Estimates for ideal, clean interfaces

ML-r2SCAN+rVV10 run on I4/mmm indium(001)/Imm2 copper germanium telluride (121) interface finished: work per unit area to separate the interface into two free surfaces = 0.91 J/m²
ML-r2SCAN+rVV10 run on P-6m2 zirconium monotelluride (10-10)/P-3m1 erbium oxyselenide (0001) interface (remark: this method failed a lab check: work of separation) finished: work per unit area to separate the interface into two free surfaces = 0.38 J/m²
ML-r2SCAN+rVV10 run on Pm-3m Ti3InN(110)/Imma zinc orthostannate (010) [spinel (110)] interface (remark: this method failed a lab check: work of separation) finished: work per unit area to separate the interface into two free surfaces = 5.23 J/m²
ML-r2SCAN+rVV10 run on R-3m Ti5Al2C3(0001) on Pm-3m LaPb3(111) finished: work per unit area to separate the interface into two free surfaces = 2.7 J/m²
ML-r2SCAN+rVV10 run on C2/m TaSb2(20-1) on Fm-3m Pd(111) finished: work per unit area to separate the interface into two free surfaces = 2.93 J/m²
ML-r2SCAN+rVV10 run on Pnma dicalcium silicide (001)/P2/c zinc tungstate (010) interface finished: work per unit area to separate the interface into two free surfaces = 1.33 J/m²
ML-r2SCAN+rVV10 run on Fm-3m sodium hydride (100)/Fddd RuAl2(001) interface finished: work per unit area to separate the interface into two free surfaces = 1.03 J/m²
ML-r2SCAN+rVV10 run on Fd-3m HfMo2(100)/P42/n Zr3Ge(100) interface finished: work per unit area to separate the interface into two free surfaces = 4.18 J/m²